Machine-learning estimates, not calculations

Crystal	Symmetry	System	Theory	Remark	Result
HfSiO4	I41/amd	Ag on Hf's site next to P on Si's site	ML-HSE06	shallow levels aren't counted	transition level above valence band (+1/0) 0.41 eV
monoclinic hafnia	P21/c, monoclinic	Na_i-C_O complex	ML-estimated HSE06	shallow levels aren't counted	transition level above valence band (+7/+5) 1.81 eV
wurtzite GaN	P63mc	C on Ga's site next to Hf on Ga's site	ML-estimated HSE06	shallow levels aren't counted	transition level above valence band (+1/0) 3.02 eV
diamond cubic Si	Fd-3m	interstitial H next to interstitial vanadium (V, which isn't a vacancy)	ML-predicted HSE06	shallow levels aren't counted	transition level above valence band (+1/0) 0.65 eV
ceria (cerium dioxide)	-	Va_O-N_O complex	estimated HSE06	shallow levels aren't counted	transition level above valence band (0/-1) 3.14 eV
diamond-cubic Ge	Fd-3m	N on Ge's site next to interstitial Cr	ML-HSE06	shallow levels aren't counted	transition level above valence band (+1/0) 0.37 eV
β-gallium(III) oxide	C2/m, monoclinic	I_O-Hf_Ga complex	ML-predicted HSE06	shallow levels aren't counted	transition level above valence band (+4/+3) 0.32 eV
alpha-Al2O3	R-3c	C on O's site next to Fe on Al's site	ML-HSE06	shallow levels aren't counted	transition level above valence band (+1/0) 3.42 eV
w-aluminum nitride	-	H_i-In_Al complex	estimated HSE06	shallow levels aren't counted	transition level above valence band (+1/-1) 3.22 eV
molybdenite (molybdenum disulphide)	P63/mmc, hexagonal	Re_Mo-Al_Mo complex	ML-estimated HSE06	shallow levels aren't counted	transition level above valence band (0/-1) 0.05 eV
sinoite (disilicon dinitride oxide)	-	Ga_Si-B_Si complex	estimated HSE06	shallow levels aren't counted	transition level above valence band (-1/-2) 2.17 eV
ZrSiO4	I41/amd	Mn on Si's site next to Zr on Si's site	ML-HSE06	shallow levels aren't counted	transition level above valence band (+2/+1) 0.65 eV
magnesium oxide	Fm-3m, cubic	Va_O-Va_O complex	estimated HSE06	shallow levels aren't counted	transition level above valence band (+3/+2) 2.14 eV
rutile germania	P42/mnm, tetragonal	H_i-Sr_Ge complex	surrogate HSE06	shallow levels aren't counted	transition level above valence band (+1/0) 0.82 eV
monoclinic zirconium dioxide	-	F_i-Se_O complex	surrogate HSE06	shallow levels aren't counted	transition level above valence band (+3/+2) 1.15 eV
wurtzite zinc oxide	-	Cr_i-Si_Zn complex	estimated HSE06	shallow levels aren't counted	transition level above valence band (+2/+1) 2.44 eV